Estimates, from a fitted model

Columns: ML-estimated band gap [eV]; ML-estimated melting point [kelvins]; ML-estimated static dielectric constant
SnNiO₃ (space group R-3, No. 148) = 2.76, 2100, 10
Ga₆Bi₂CuLa₂S₁₆ = 2.01, 1300, 19
Y₀.₈Ho₃.₂GeTe₄ (space group C2/m, No. 12) = 0.35, 2000, 20
HfSiTe₄ = 0.79, 1300, 18
Gd₀.₉₄Zr₀.₀₆I₃O₉ (space group P2₁/c, No. 14) = 4.33, 900, 11
ZnCdSe₄C₃.₉Zr₀.₁N₄ = 3.48, 590, 6.2
Ba₀.₀₇Sr₀.₉₃TiO₃ = 3.26, 2200, 410
TeBr₀.₈Cl₁.₂ = 2.04, 460, 10
Cl₄K₂Te = 2.57, 630, 7.2
RbPbI₂.₁₉Br₀.₈₁ = 2.04, 700, 18
P₀.₂As₀.₈ = 0.36, 810, 18
Tl₁.₈Rb₀.₂Cu₂SnS₄ (space group Ibam, No. 72) = 1.40, 920, 19
NaAl₀.₈₆Fe₀.₁₄O₂ = 4.30, 1600, 7.4
SmNaSe₂ = 2.85, 1700, 13
Eu₀.₀₈Cd₃.₉₂As₂Br₃ = 1.93, 920, 13
Zn₄GdB₃O₁₀ = 4.20, 1500, 9